crystal	space group	case	method	remark	result
Na5BiO4	C2/m	-	ML-DFT-r2SCAN	-	modulus of elasticity in shear 28.4 GPa
orthorhombic TiGeRu2O8	Ima2	-	ML-PBEsol+U	without LO-TO splitting	highest phonon wavenumber at q = 0 (without LO–TO splitting) 778 cm^-1
monoclinic Sc6Ge18AsSe6S24	Cc	neutral sulfur monovacancy, S-rich growth conditions	ML-r2SCAN+rVV10	-	formation energy 1.44 eV
hexagonal intermetallic La5Zn3Ga2Cu2(11-20) surface	P63/mcm	-	ML-DFT-r2SCAN	-	vacuum work function 3.12 eV